# A fitted model's guesses

We ran ML-r²SCAN+rVV10 on monoclinic MgCdPI (#12) and found that its isotropic average of the lattice thermal conductivity tensor at 300 K without isotopic disorder (phonon Boltzmann equation, r2SCAN meta-GGA) is 0.88 W m-1 K-1. When PbSn3S4 (P21/m) is calculated with ML-r²SCAN+rVV10, the isotropic average of the lattice thermal conductivity tensor at 300 K without isotopic disorder (phonon Boltzmann equation, r2SCAN meta-GGA) is 1.55 W m-1 K-1. When cubic Ho<sub>3</sub>Mo<sub>3</sub>W<sub>8</sub>I<sub>3</sub>O<sub>37</sub> (#227) is calculated with ML-r2SCAN, the isotropic average of the lattice thermal conductivity tensor at 300 K without isotopic disorder (phonon Boltzmann equation, r2SCAN meta-GGA) is 1.37 W m-1 K-1. We ran ML-r²SCAN+rVV10 on rhombohedral SnGeSbPS<sub>6</sub> (#148) (temp. 300 K) and found that its lattice thermal conductivity without isotope scattering is 0.98 W m-1 K-1. We ran ML-r²SCAN+rVV10 on tetragonal SrBe<sub>2</sub>P<sub>2</sub> (#140) and found that its isotropic average of the lattice thermal conductivity tensor at 300 K without isotopic disorder (phonon Boltzmann equation, r2SCAN meta-GGA) is 9.5 W m-1 K-1. When KNaGa2BiSb7 (P-1) (at 300 K) is calculated with ML-r2SCAN, the lattice thermal conductivity without isotope scattering is 0.71 W m-1 K-1. When triclinic BiFe(GaO<sub>3</sub>)<sub>2</sub> (#1) (temp. 300 K) is calculated with ML-r²SCAN+U, the lattice thermal conductivity without isotope scattering is 3.8 W m-1 K-1. When NaGaGeS4 (Cc) is calculated with ML-r2SCAN, the isotropic average of the lattice thermal conductivity tensor at 300 K without isotopic disorder (phonon Boltzmann equation, r2SCAN meta-GGA) is 1.05 W m-1 K-1. We ran ML-r2SCAN on YIn2B2N5 (Pc) and found that its isotropic average of the lattice thermal conductivity tensor at 300 K without isotopic disorder (phonon Boltzmann equation, r2SCAN meta-GGA) is 9.3 W m-1 K-1. When GeTeS (P-1) (temperature: 300) is calculated with ML-r²SCAN+rVV10, the isotropic average of the lattice thermal conductivity tensor at 300 K without isotopic disorder (phonon Boltzmann equation, r2SCAN meta-GGA) is 1.87 W m-1 K-1. When cubic Na<sub>3</sub>LiMo<sub>6</sub>Se<sub>8</sub> (#198) (temp. 300 K) is calculated with ML-r2SCAN, the lattice thermal conductivity without isotope scattering is 0.75 W m-1 K-1. We ran ML-r2SCAN on orthorhombic ordered Ba<sub>0.75</sub>Sr<sub>0.25</sub>F<sub>2</sub> (#23) (temp. 300 K) and found that its lattice thermal conductivity without isotope scattering is 3.02 W m-1 K-1. When SrFeO2Cl (C2/m) (at 300 K) is calculated with ML-r²SCAN+U, the lattice thermal conductivity without isotope scattering is 3.5 W m-1 K-1. When rhombohedral Cu<sub>3</sub>Mo<sub>2</sub>O<sub>9</sub> (#146) (temp. 300 K) is calculated with ML-r²SCAN+U, the lattice thermal conductivity without isotope scattering is 1.02 W m-1 K-1. We ran ML-r2SCAN on La2Si2O7 (C2/m) (at 300 K) and found that its lattice thermal conductivity without isotope scattering is 4.1 W m-1 K-1. We ran ML-r²SCAN+rVV10 on GdBiTe3 (R-3m) (at 300 K) and found that its lattice thermal conductivity without isotope scattering is 1.98 W m-1 K-1. When monoclinic Na<sub>2</sub>Li<sub>2</sub>Al<sub>10</sub>Ge<sub>3</sub>Te<sub>11</sub> (#15) (temp. 300 K) is calculated with ML-r2SCAN, the lattice thermal conductivity without isotope scattering is 1.08 W m-1 K-1. We ran ML-r²SCAN+rVV10 on triclinic Ca<sub>3</sub>Al<sub>3</sub>Cd<sub>7</sub>Ag<sub>3</sub>S<sub>16</sub> (#1) (temp. 300 K) and found that its lattice thermal conductivity without isotope scattering is 0.68 W m-1 K-1. When GeBrCl (R3m) is calculated with ML-r²SCAN+rVV10, the isotropic average of the lattice thermal conductivity tensor at 300 K without isotopic disorder (phonon Boltzmann equation, r2SCAN meta-GGA) is 1.44 W m-1 K-1. We ran ML-r²SCAN+U on orthorhombic CrTi<sub>23</sub>O<sub>48</sub> (#47) (temp. 300 K) and found that its lattice thermal conductivity without isotope scattering is 5.2 W m-1 K-1. We ran ML-r²SCAN+rVV10 on orthorhombic Rb<sub>3</sub>TaTe<sub>2</sub>S<sub>2</sub> (#62) (temperature: 300) and found that its isotropic average of the lattice thermal conductivity tensor at 300 K without isotopic disorder (phonon Boltzmann equation, r2SCAN meta-GGA) is 0.323 W m-1 K-1. We ran ML-r²SCAN+rVV10 on cubic Na<sub>3</sub>TlCl<sub>4</sub> (#221) (temperature: 300) and found that its isotropic average of the lattice thermal conductivity tensor at 300 K without isotopic disorder (phonon Boltzmann equation, r2SCAN meta-GGA) is 1.25 W m-1 K-1. We ran ML-r2SCAN on monoclinic SbAs<sub>3</sub>Te<sub>6</sub> (#11) and found that its isotropic average of the lattice thermal conductivity tensor at 300 K without isotopic disorder (phonon Boltzmann equation, r2SCAN meta-GGA) is 0.61 W m-1 K-1. When orthorhombic FrRaSiPN<sub>4</sub> (#36) (temperature: 300) is calculated with ML-r2SCAN, the isotropic average of the lattice thermal conductivity tensor at 300 K without isotopic disorder (phonon Boltzmann equation, r2SCAN meta-GGA) is 4.0 W m-1 K-1. When Cs4NiPdBiP3 (Amm2) (temperature: 300) is calculated with ML-r2SCAN, the isotropic average of the lattice thermal conductivity tensor at 300 K without isotopic disorder (phonon Boltzmann equation, r2SCAN meta-GGA) is 0.39 W m-1 K-1. When triclinic Ra<sub>4</sub>Fe<sub>6</sub>O<sub>12</sub>S (#2) (temp. 300 K) is calculated with ML-r2SCAN, the lattice thermal conductivity without isotope scattering is 1.22 W m-1 K-1. When KAlSn5 (P3121) (at 300 K) is calculated with ML-r²SCAN+rVV10, the lattice thermal conductivity without isotope scattering is 1.00 W m-1 K-1. When PtMo2O8 (C2/m) (at 300 K) is calculated with ML-r²SCAN+rVV10, the lattice thermal conductivity without isotope scattering is 5.2 W m-1 K-1. When orthorhombic BaTaNbSe<sub>4</sub> (#57) (temperature: 300) is calculated with ML-r2SCAN, the isotropic average of the lattice thermal conductivity tensor at 300 K without isotopic disorder (phonon Boltzmann equation, r2SCAN meta-GGA) is 3.7 W m-1 K-1. When Mg3WO6 (R3m) is calculated with ML-r2SCAN, the isotropic average of the lattice thermal conductivity tensor at 300 K without isotopic disorder (phonon Boltzmann equation, r2SCAN meta-GGA) is 5.9 W m-1 K-1. We ran ML-r²SCAN+rVV10 on Si22As7P (P-3) (temperature: 300) and found that its isotropic average of the lattice thermal conductivity tensor at 300 K without isotopic disorder (phonon Boltzmann equation, r2SCAN meta-GGA) is 30.9 W m-1 K-1. We ran ML-r²SCAN+U on SbCrO3 (Pnma) (at 300 K) and found that its lattice thermal conductivity without isotope scattering is 4.8 W m-1 K-1.